Estimated by a model fitted to DFT

Q: What does surrogate r2SCAN+rVV10 give for the CoSb3(110)/ScAuSn(110) interface?
A: The work of separation is 2.2 J/m².